# Machine-learning estimates (not simulated directly)

With ML-r²SCAN and HSE06, we obtain for cubic Cr₄AlPdS₈ (space group F4̄3m, No. 216) a largest longitudinal piezoelectric charge coefficient of 1.0 pC/N.

With ML-r²SCAN+rVV10 and r²SCAN, we obtain for orthorhombic Mg₂O₅Te (space group Aem2, No. 39) a largest longitudinal piezoelectric charge coefficient of 5.7 pC/N.

Calculations on orthorhombic SnBiS (space group Pca2₁, No. 29) with ML-r²SCAN yield a largest longitudinal piezoelectric charge coefficient of 23.2 pC/N.

With ML-r²SCAN+rVV10 and r²SCAN, we obtain for rhombohedral ZrH₂S (space group R3m, No. 160) a largest longitudinal piezoelectric charge coefficient of 5.3 pC/N.